At the ML-r2SCAN meta-GGA level, AuSc$_7$ (I4/mmm, no. 139) shows a T$_D$ of 312 K.

According to ML-r2SCAN meta-GGA, Ir$_6$LiSi$_4$ (P$\bar{6}$m2, no. 187) has an intensity reflection coefficient at 450 nm of 46 %.

According to ML-r2SCAN meta-GGA, MnWP (Pnma, no. 62) has a stiffness matrix element C$_{13}$ of 146 GPa.

According to ML-r2SCAN meta-GGA, Gd$_8$Ca$_3$S$_6$N$_6$ (Cmc2$_1$, no. 36) (T/K = 300) has a mode-heat-capacity-weighted average anharmonic linewidth as a percentage of frequency of 2.4.

According to ML-r2SCAN meta-GGA, MgTaCoFe (F-43m) has an intensity reflection coefficient at 650 nm of 51 %.

At the ML-r2SCAN meta-GGA level, Ru$_2$TiMg (P4/mmm, no. 123) shows an interband contribution to ε$_2$ at 1.5 eV of 12.

According to ML-HSE06 hybrid DFT, Ge3Mo2O12 (P2/m) has an estimated E$_g$ (with SOC) of 2.9 eV.

According to ML-r2SCAN with HSE06 band edges, Sc on Hg's site in Cu2HgSc2S5 (Cm) (in the growth that favours it most) (remark: further charges may be stable) has a defect formation energy of the 0 charge state for E$_F$ at the valence band edge of 1.9 eV.

At the ML-r2SCAN meta-GGA level, SrAl2S4 (Cccm) shows a stiffness matrix element C$_{12}$ of 24 GPa.

At the ML-r2SCAN meta-GGA level, Rh3MnAl4 (P4/mmm) shows an E$_{coh}$ per atom of 5.2 eV/atom.

According to ML-HSE06 hybrid DFT, ScGa$_2$InO$_6$ (C2/c, no. 15) has an optical refractive index of 1.9.

At the ML-r2SCAN+rVV10 level, In$_2$TeS (P$\bar{6}$m2, no. 187) (T/K = 300) shows a lattice thermal conductivity (k$_L$) of 6 W/(m K).

At the ML-r2SCAN meta-GGA level, Sb$_2$Pd$_3$Co$_6$ (P$\bar{1}$, no. 2) shows an rms band velocity at the Fermi level of 3.6 ×10⁵ m/s.

At the ML-r2SCAN+rVV10 shifted to the HSE06 gap level, Ca$_9$Sr$_3$H$_4$Br$_{20}$ (P$\bar{1}$, no. 2) shows a n$_c$(589 nm) of 1.8.

According to ML-r2SCAN with spin–orbit coupling, In2CoSnTe3Se3 (P1) has a valence-band spin-splitting coefficient α of 0.380 eV Å.

According to ML-r2SCAN+rVV10, GaSc$_2$S (Cmcm, no. 63) has a lowest bulk plasmon energy of 16 eV.

At the ML-r2SCAN meta-GGA level, Bi2Fe3Ge (Fmmm) shows a lowest bulk plasmon energy of 17 eV.

According to ML-r2SCAN meta-GGA, MgFeS$_4$C$_4$N$_4$ (I$\bar{4}$, no. 82) has a hole density-of-states effective mass of 10 m0.

According to ML-HSE06 hybrid DFT, NiGe$_2$O$_5$ (C2/c, no. 15) has an optical refractive index of 1.9.

According to ML-r2SCAN meta-GGA, the (20$\bar{1}$) facet of Al$_4$GeO$_8$ (C2/m, no. 12) has an estimated forbidden gap width at the crystal surface of 3.6 eV.

At the ML-HSE06 hybrid DFT level, AuPSe (P2$_1$/c, no. 14) shows an estimated smallest same-k valence-to-conduction gap with SOC of 1.1 eV.

According to ML-r2SCAN meta-GGA, MgCaSrO$_3$ (Fdd2, no. 43) has a vibrational free energy at 100 K of 55 meV per atom.

At the ML-r2SCAN+rVV10 level, Zn2Si2Sb3As (C2) shows a stiffness matrix element C$_{33}$ of 108 GPa.

At the ML-r2SCAN meta-GGA level, Ti$_2$HfP$_3$ (F$\bar{4}$3m, no. 216) shows a Young's modulus E of 194 GPa.